- Be(0001) in contact with SnO$_{2}$(110): ML-r2SCAN+rVV10 with HSE06 band edges Schottky barrier Φ$_{n}$ -0.4 eV
- K7TlSeCl6 [I4/mmm]: ML-r2SCAN+rVV10 CBM effective mass 0.6 mₑ
- tetragonal YZr$_{2}$Sc$_{3}$Al$_{2}$Pd$_{16}$ [P4/mmm]: ML-r2SCAN formation energy -0.9 eV per atom
- triclinic Gd$_{3}$Ga$_{10}$Ni$_{7}$Rh$_{2}$ [P$\bar{1}$]: ML-r2SCAN estimated band gap E$_{g}$ 0.0 eV
- CrNb deposited on a-ZrO$_{2}$: ML-r2SCAN (remark: a learned potential made the glass; this method failed a lab check) EWF 3.9 eV
- BaB5O4 [Pmn21], (010) surface, from the bulk band edges: ML-HSE06 IP 4.5 eV
- tetragonal Sr$_{2}$Ge$_{3}$InSn$_{4}$ [P$\bar{4}$m2]: ML-r2SCAN estimated band gap E$_{g}$ 0.0 eV
- stack of two CaBi$_{2}$(H$_{2}$S)$_{2}$ monolayers: ML-r2SCAN+rVV10 (remark: this method failed a lab check) separation energy per unit area 0.34 J m-2